Approximate values from a learned model for real and hypothetical materials (not calculations):

We ran ML-r2SCAN+U on K2CoCr4O14·2H2O (P-1) and found that its estimated E_gap is 2.16 eV. When ZnAl2GeN4 (Imma) is calculated with ML-r2SCAN, the estimated E_gap is 2.60 eV. We ran ML-r2SCAN+rVV10 on K3TlAsO3F3 (I4mm) and found that its estimated E_gap is 2.98 eV. When HfZn3 (Pm-3m) is calculated with ML-r2SCAN, the estimated E_gap is 0.00 eV. We ran ML-r2SCAN on TiAs12O20 (I23) and found that its estimated E_gap is 3.14 eV. When YPd2Bi (Pmm2) is calculated with ML-r2SCAN, the estimated E_gap is 0.00 eV. When La2PtCo3 (Fmmm) is calculated with ML-r2SCAN, the estimated E_gap is 0.00 eV. When BaZn2N2 (P3m1) is calculated with ML-r2SCAN, the estimated E_gap is 0.53 eV. When Cs3Al2S2ICl16 (P-1) is calculated with ML-r2SCAN+rVV10, the estimated E_gap is 2.34 eV. When Ni3SnO5 (R-3m) is calculated with ML-r2SCAN+U, the estimated E_gap is 1.84 eV. When PrEuSCl2F (R-3) is calculated with ML-r2SCAN (remark: 4f levels left out), the estimated E_gap is 0.53 eV. We ran ML-r2SCAN+rVV10 on C9H20Cl2Te4Ti (P-1) and found that its estimated E_gap is 1.47 eV.